Machine-learning estimates, not calculations

* P$\bar{3}$m1 BaMg$_{2}$Bi$_{2}$ (0001)/I$\bar{4}$2d CdGeAs$_{2}$ (110): ML-estimated r2SCAN+rVV10 interface separation energy 0.72 J m-2
* R$\bar{3}$m Sr$_{2}$NBr (10$\bar{1}$4)/Fm$\bar{3}$m Li$_{2}$Se (110): ML-estimated r2SCAN+rVV10 interface separation energy 0.72 J m-2
* Fd$\bar{3}$m Pd$_{13}$Te$_{3}$ (100)/F$\bar{4}$3m GaN (100): ML-estimated r2SCAN+rVV10 (remark: this method failed a lab check: work of separation) interface separation energy 3.68 J m-2
* Pmmn Cu$_{3}$Al (001)/Pmc2$_{1}$ AlGaN$_{2}$ (100) [wurtzite (11-20)]: ML-estimated r2SCAN+rVV10 (remark: this method failed a lab check: work of separation) interface separation energy 1.7 J m-2
* Fm$\bar{3}$m Al (111)/Cmcm ScGe$_{2}$ (021): ML-estimated r2SCAN+rVV10 interface separation energy 1.89 J m-2
* P-6m2 MoP(10-10) on Pnma PbBr2(100): ML-estimated r2SCAN+rVV10 (remark: this method failed a lab check: work of separation) interface separation energy 0.42 J m-2
* P6$_{3}$/m Nb$_{3}$S$_{4}$ (10$\bar{1}$0)/C2/c GdNbO$_{4}$ (110): ML-estimated r2SCAN+rVV10 (remark: this method failed a lab check: work of separation) interface separation energy 1.58 J m-2
* Fd$\bar{3}$m YNi$_{2}$ (100)/I$\bar{4}$2m Zr$_{3}$GeO$_{8}$ (001): ML-estimated r2SCAN+rVV10 (remark: this method failed a lab check: work of separation) interface separation energy 2.67 J m-2
* interface between CuZn (110) and MgF$_{2}$ (100) (rutile type): ML-estimated r2SCAN+rVV10 (remark: this method failed a lab check: a work of adhesion's change between two substrates) work of interfacial separation per unit area 0.28 J m-2
* R$\bar{3}$m Sb (0001)/Fm$\bar{3}$m TiN (100): ML-estimated r2SCAN+rVV10 interface separation energy 0.67 J m-2
* C2221 Y3TaO7(010) on Fd-3m C(100): ML-estimated r2SCAN+rVV10 interface separation energy 2.5 J m-2
* Fm-3m LaSe(100) on Fm-3m PbTe(100): ML-estimated r2SCAN+rVV10 (remark: this method failed a lab check: work of separation) interface separation energy 0.91 J m-2
* Fm-3m Ir(100) on P21/c NdSe2(100): ML-estimated r2SCAN+rVV10 (remark: this method failed a lab check: work of separation) interface separation energy 2.36 J m-2
* Pnma Sb$_{2}$S$_{3}$ (100)/P6$_{3}$/mmc GaSe (0001): ML-estimated r2SCAN+rVV10 interface separation energy 0.2 J m-2
* Fm-3m Al(110) on P63/mmc AuSn(10-11): ML-estimated r2SCAN+rVV10 interface separation energy 1.93 J m-2
* Im-3m V(110) on P63/mmc Ru(10-11): ML-estimated r2SCAN+rVV10 interface separation energy 6.08 J m-2
* Fm$\bar{3}$m Rh (100)/C2/m Ni$_{3}$Sn$_{4}$ (100): ML-estimated r2SCAN+rVV10 interface separation energy 3.54 J m-2
* I$\bar{4}$3d Th$_{3}$Sb$_{4}$ (110)/I4/mmm Th$_{2}$N$_{2}$Te (102): ML-estimated r2SCAN+rVV10 interface separation energy 1.04 J m-2
* I4/mmm La$_{2}$BiO$_{2}$ (101)/Cmcm YGe (010): ML-estimated r2SCAN+rVV10 interface separation energy 1.63 J m-2
* Pm-3m RbAu(110) on P-1 Nb2Se9(001): ML-estimated r2SCAN+rVV10 interface separation energy 0.74 J m-2
* P$\bar{3}$m1 Ta$_{2}$C (0001)/Fd$\bar{3}$m NdPt$_{2}$ (110): ML-estimated r2SCAN+rVV10 interface separation energy 4.29 J m-2
* F-43m CdTe(111)B on P63/mmc BN(0001): ML-estimated r2SCAN+rVV10 interface separation energy 0.32 J m-2
* Im-3m W(110) on Pa-3 RuTe2(110): ML-estimated r2SCAN+rVV10 (remark: this method failed a lab check: work of separation) interface separation energy 3.12 J m-2
* Im$\bar{3}$m V (100)/P6$_{3}$/mmc AlTi$_{4}$N$_{3}$ (0001): ML-estimated r2SCAN+rVV10 interface separation energy 4.11 J m-2
* P$\bar{4}$m2 HgCdTe$_{2}$ (001) [zincblende (100)]/P4$_{2}$/ncm AuBr (001): ML-estimated r2SCAN+rVV10 interface separation energy 0.19 J m-2
* Cmcm CsCuO (010)/Fm$\bar{3}$m Na$_{2}$Te (111): ML-estimated r2SCAN+rVV10 interface separation energy 0.4 J m-2
* Pm$\bar{3}$m Ti$_{3}$InN (100)/I$\bar{4}$2m Cu$_{2}$ZnSiTe$_{4}$ (001): ML-estimated r2SCAN+rVV10 (remark: this method failed a lab check: work of separation) interface separation energy 2.47 J m-2
* R-3m RbHoO2(0001) on Fd-3m ZnRh2O4(111): ML-estimated r2SCAN+rVV10 interface separation energy 1.22 J m-2
* P6/mmm HfB$_{2}$ (10$\bar{1}$1)/Pm$\bar{3}$m NbRh$_{3}$ (110): ML-estimated r2SCAN+rVV10 interface separation energy 4.51 J m-2
* Fd$\bar{3}$m YRh$_{2}$ (110)/Pnma Ni$_{2}$Ge (100): ML-estimated r2SCAN+rVV10 interface separation energy 3.35 J m-2
* Im$\bar{3}$m Fe (111)/P$\bar{3}$m1 CaZn$_{2}$As$_{2}$ (0001): ML-estimated r2SCAN+rVV10 (remark: this method failed a lab check: work of separation) interface separation energy 2.55 J m-2
* Fm$\bar{3}$m Co (100)/Pmn2$_{1}$ Cu$_{2}$CdSiS$_{4}$ (010): ML-estimated r2SCAN+rVV10 (remark: this method failed a lab check: work of separation) interface separation energy 1.55 J m-2